Predictions of a model fitted to DFT (not simulated directly)

ML-HSE06 run on HfLa2Se5(100) surface in #62, from the bulk band edges finished: electron affinity = 3.58 eV
ML-r²SCAN run on NbKF6(001) surface in #132, from the bulk band edges finished: electron affinity = 3.29 eV
ML-HSE06 run on TiSrO3(10-12) surface in #194, from the bulk band edges finished: electron affinity = 3.33 eV
ML-r²SCAN+rVV10 run on KGe2Cl5(101) surface in #140, from the bulk band edges finished: electron affinity = 3.38 eV
ML-HSE06 run on Ag3Fr3As2(10-17) surface in #166, from the bulk band edges finished: electron affinity = 1.42 eV
ML-HSE06 run on Pr2RbCsTe2Se2(10-17) surface in #146, from the bulk band edges (remark: 4f levels left out) finished: electron affinity = 2.62 eV
ML-r²SCAN+rVV10 run on Bi2Se2S in C2/m, (201) surface, from the bulk band edges finished: electron affinity = 4.54 eV
ML-r²SCAN run on ONi(CN)4 in P42/mcm, (001) surface, from the bulk band edges finished: electron affinity = 4.36 eV